Estimates for ideal, clean interfaces

Pm-3n Nb₃Sn(110) grown on C2/c Ta₆S(10-1) by ML-predicted r²SCAN+rVV10 => work of separation 4.57 J/m²
Pnma LaYO₃(100) grown on Fm-3m K₂Te(110) by ML-predicted r²SCAN+rVV10 => work of separation 0.94 J/m²
Pm-3m HoTl(100) on Pm-3m BaSnO3(100) by ML-predicted r²SCAN+rVV10 (remark: this method failed a lab check: work of separation) => work of separation 3.74 J/m²
Pnma Ni₂Si(001) grown on I4/mcm CoSn₂(101) by ML-predicted r²SCAN+rVV10 => work of separation 2.54 J/m²
R-3 Mo₃Te₄(01-12) grown on Im-3m Nb(110) by ML-predicted r²SCAN+rVV10 => work of separation 1.88 J/m²
P6/mmm TaB2(10-11) on P63/mmc Mg(0001) by ML-predicted r²SCAN+rVV10 => work of separation 1.91 J/m²
Pm-3m HoTl(110) grown on F-43m CdSe(110) by ML-predicted r²SCAN+rVV10 (remark: this method failed a lab check: work of separation) => work of separation 1.36 J/m²
P6₃/mmc C(0001) grown on P6₃/mmc Ti₂AlC(0001) by ML-predicted r²SCAN+rVV10 => work of separation 2.7 J/m²
Nb(110)/NbC(110) (rock salt structure) stack by ML-predicted r²SCAN+rVV10 (remark: this method has passed no lab check, and failed one on pairs that react) => work of separation 5 J/m²
P4/mmm FePt(001) grown on Pnma SnS(100) by ML-predicted r²SCAN+rVV10 (remark: this method failed a lab check: work of separation) => work of separation 2.38 J/m²
Pm-3n Nb3Sn(110) on Pm-3m Na3OCl(110) by ML-predicted r²SCAN+rVV10 (remark: this method failed a lab check: work of separation) => work of separation 1.57 J/m²
R-3m PtCoO2(0001) on I4/mmm SrO2(001) by ML-predicted r²SCAN+rVV10 (remark: this method failed a lab check: work of separation) => work of separation 2.95 J/m²
R-3c Fe₂O₃(0001) grown on P-3m1 BaMg₂P₂(0001) by ML-predicted r²SCAN+rVV10 => work of separation 2.06 J/m²
P6₃/mmc Hf(10-10) grown on I4/mmm TiGa₃(001) by ML-predicted r²SCAN+rVV10 => work of separation 3.7 J/m²
Co(0001)/YB₆(111) (calcium hexaboride structure) stack by ML-predicted r²SCAN+rVV10 (remark: this method has passed no lab check, and failed one on pairs that react) => work of separation 3.02 J/m²
Fm-3m CaO(100) grown on R-3 ZnSnF₆(11-20) by ML-predicted r²SCAN+rVV10 => work of separation 0.87 J/m²
P3₁21 IrGe₄(10-11) grown on Pmmn Ag₃Sn(001) by ML-predicted r²SCAN+rVV10 => work of separation 1.36 J/m²
R-3m Sr₂NBr(10-14) grown on P2₁/c As₂Se₃(010) by ML-predicted r²SCAN+rVV10 => work of separation 0.54 J/m²
Cu₃Au(111)/SrO-terminated SrTiO₃(001) (cubic perovskite structure) stack by ML-predicted r²SCAN+rVV10 (remark: this method failed a lab check: a work of adhesion's change between two substrates) => work of separation 0.82 J/m²
Pm-3m ZrRh₃(100) grown on P4₂/mmc PtS(101) by ML-predicted r²SCAN+rVV10 (remark: this method failed a lab check: work of separation) => work of separation 3.01 J/m²
Ta(110) on BaWO4(101) (scheelite structure) by ML-predicted r²SCAN+rVV10 (remark: this method failed a lab check: a work of adhesion's change between two substrates) => work of separation 0.87 J/m²
I-42d MgGeP₂(001) grown on R-3m NaTmS₂(10-14) by ML-predicted r²SCAN+rVV10 => work of separation 0.87 J/m²
Pm-3m BaZrO₃(100) grown on R-3m KLaS₂(10-14) by ML-predicted r²SCAN+rVV10 => work of separation 1.65 J/m²
Fm-3m Co(100) grown on P3₁21 IrGe₄(10-10) by ML-predicted r²SCAN+rVV10 => work of separation 3.43 J/m²
Fm-3m NaH(100) grown on I4/mmm PbF₄(001) by ML-predicted r²SCAN+rVV10 => work of separation 1.34 J/m²
P63/mmc Dy(10-11) on Fm-3m YH2(111) by ML-predicted r²SCAN+rVV10 => work of separation 1.78 J/m²
I4/mcm Ta₂B(001) grown on Fm-3m ZrN(100) by ML-predicted r²SCAN+rVV10 => work of separation 2.84 J/m²
Pt(001)/Ti-terminated Ti₃AlC₂(0001) (312 MAX structure) stack by ML-predicted r²SCAN+rVV10 (remark: this method has passed no lab check, and failed one on pairs that react) => work of separation 6.69 J/m²
I4/mcm CuAl2(110) on Fm-3m Pb(111) by ML-predicted r²SCAN+rVV10 => work of separation 1.37 J/m²
P6/mmm SrPd5(11-21) on P63/mmc Ti3Al(0001) by ML-predicted r²SCAN+rVV10 => work of separation 4.15 J/m²
I4/mmm In(101) grown on P6₃/mmc PdTe(10-10) by ML-predicted r²SCAN+rVV10 => work of separation 1.1 J/m²
P4/mmm NbIr(100) grown on Pm-3m PbTiO₃(110) by ML-predicted r²SCAN+rVV10 (remark: this method failed a lab check: work of separation) => work of separation 3.32 J/m²